A fitted model's guesses (not calculations):

Q: What does ML-r²SCAN give for the (100) facet of PrS3Tm (No. 12) (remark: 4f levels left out)?
A: The estimated electronic band gap of the surface is 1.2 eV.

Q: What does ML-r²SCAN+rVV10 give for Cu2F30MgNb26O15Se6 (No. 2)?
A: The volume is 14 Å³/atom.

Task: estimate the ML-r²SCAN result for Ti4YZn3 (No. 123).
Answer: bandwidth of hyperbolic dispersion 0.00 eV

Task: estimate the ML-r²SCAN result for FO2Sb (No. 14).
Answer: estimated minimum direct energy gap 2.3 eV